Provenance: each value below was estimated by a machine-learned model emulating the named method, and none was calculated or measured. Some random noise has been added.

For the Eb (neutral defects, energy cost of separating the pair) for the F_Ge–Na_i center in α-Ge, the estimated HSE06 hybrid DFT value is 1.6 eV.
Estimated HSE06 hybrid DFT predicts the association energy (neutral pair from neutral constituents, > 0 is attractive) for the complex formed by a Cr substitutional on Ge and a F substitutional on Si in zinc blende SiGe (F-43m, cubic, ordered alloy) to be 2.13 eV.
This section concerns Si-I containing the C_i defect attached to a monovacancy with one Al substituted in its first shell, whose neutral-interstitial binding energy in estimated HSE06 hybrid DFT is 5.7 eV.
Our estimated HSE06 hybrid DFT estimate of the binding energy (neutral pair from neutral constituents, positive = bound) for interstitial Li next to interstitial Pt in diamond-cubic Ge (Fd-3m) is 1.09 eV.
Within estimated HSE06 hybrid DFT, the E_b (isolated defects minus complex) for neutral defects for the complex formed by an interstitial Na atom and Ta substituting for Ge (Naᵢ–Ta_{Ge}) in zincblende SiGe (an ordered alloy) comes to 1.0 eV.
